Estimates, from a fitted model

Each compound, then its ML-estimated ε_∞
Ag$_{0.597}$Li$_{1.393}$Te is 6.4
MnTlS$_{2}$ is 8.3
Al$_{0.64}$In$_{0.1274}$La$_{0.0026}$Ga$_{0.23}$N is 4.58
Ge$_{0.1}$Sn$_{0.9}$Te$_{2}$Se$_{6}$ is 13.9
Ta4SiS8 (F-43m) is 12.2
K2AgPdBr5 is 4.80
Sr$_{3}$PbCl$_{2}$O$_{4}$ is 3.65
Ca3CoNb2O9 is 4.52